Neural-network predictions for materials that may not exist (not first-principles results):

With ML-DFT (r2SCAN), we obtain for ZrCo2SiC (Cmcm, #63) a reflectance at the dip minimum of 46 %.
With ML-r2SCAN+rVV10, we obtain for Sn2AsS (P4/mmm, #123) a reflectance at the dip minimum of 59 %.
Calculations on Ba2Sb (Fm-3m, #225) with ML-r2SCAN+rVV10 yield a reflectance at the dip minimum of 23 %.
Calculations on HgGe18BiAs16 (C2/m, #12) with ML-r2SCAN+rVV10 yield a reflectance at the dip minimum of 46 %.
Calculations on ZrVP (Pnma, #62) with ML-DFT (r2SCAN) yield a reflectance at the dip minimum of 47 %.
Calculations on Ca8Zr3Zn3Sn8Ir3 (Imm2, #44) with ML-DFT (r2SCAN) yield a reflectance at the dip minimum of 44 %.
With ML-DFT (r2SCAN), we obtain for Yb2Zn3Ge3 (R3, #146) a reflectance at the dip minimum of 45 %.
With ML-DFT (r2SCAN), we obtain for Al7Au8 (C2/m, #12) a reflectance at the dip minimum of 64 %.